Estimates for ideal, clean interfaces

[ML-r²SCAN+rVV10] film of hexagonal Nb2AlC(0001) on cubic AlAs(110) (remark: this method failed a lab check: work of separation): work of separation = 2.88 J/m²